ML-HSE06 gives ammonium carbamodithioate (NH₄CH₂NS₂) (space group Pca2₁) an estimated energy band gap of 3.75 eV.
ML-HSE06 gives CaGd₂PtO₆ (space group P2₁/c) an estimated energy band gap of 4.02 eV.
ML-HSE06 predicts that Sr₃Ag₂S₄ (space group I4/m) has an estimated energy band gap of 2.59 eV.
ML-HSE06 gives Ge3Ir2Se3 (space group R-3) an estimated energy band gap of 1.32 eV.
ML-HSE06+D3 predicts that Ca3Cu12GeO15 (space group C2/m) has an estimated energy band gap of 0.85 eV.
ML-HSE06 predicts that Li₂SrS₂ (space group Pnma) has an estimated energy band gap of 3.94 eV.
ML-HSE06 gives RbCd₄Bi₃ (space group P4/mmm) an estimated energy band gap of 0.00 eV.
ML-HSE06 predicts that LiTl2CrF6 (space group P-3m1) has an estimated energy band gap of 5.02 eV.